Estimates, from a fitted model

# ML-estimated mean atomic volume [Å³]; ML-estimated Debye temperature [K]; ML-estimated melting temperature [K]; ML-estimated H_V [HV]; ML-estimated thermal conductivity [W/(m K)]
Mn2Ge6Pd is 16.0 357 992 485 10
K2CdC4As4 (Fd-3m) is 28 130 559 181 2.3
Sr3Al2P6H6O18 is 12.0 438 1004 505 1.9
CsCu2TeRu4O16 is 13.0 364 1207 789 2.9
SbNi2 is 14.1 317 1368 428 30
BHC4N4 is 14.9 239 352 206 6.8
Ca2PbO5 is 13.6 394 1786 512 3.1
InH2C6O4N1.2Nb0.8Cl4 is 17.4 205 598 184 1.7
Sr11Te4O24 is 14.5 422 2250 621 1.8
NdH7Pd6Se2ClO3 is 13.0 233 935 263 3.4
Sr5Al3ClO9 (C2221) is 15.6 424 2017 603 1.8
CsYbO2 is 18.1 273 1961 478 2.5
Tb4GaAu is 26 193 1351 345 1.7
Ca4Bi3 is 32 173 1564 145 1.0
ClGe6H7O2S is 15.9 243 524 162 1.7
RbZr2P3O12 is 14.6 472 1787 742 3.2